# Output of a DFT surrogate for materials that may not exist

## W<sub>3</sub>Os on amorphous ZrO<sub>2</sub>, with 2 O/nm² at the interface
ML-r²SCAN results
remark: a learned potential made the glass
work per unit area to separate the interface without relaxation: 3.40 J/m2

## amorphous Ge74Ti11Si9Bi6 oxide
ML-r²SCAN+rVV10 results
remark: a learned potential made the glass
energy of formation: -1.97 eV per atom

## Rh (P6<sub>3</sub>/mmc), dilute W dopant
ML-r²SCAN results
solution enthalpy referenced to the pure solute element: -1.14 eV

## InAu<sub>3</sub>Sn<sub>4</sub> (P-31m)
ML-r²SCAN results
shear modulus: 16.3 GPa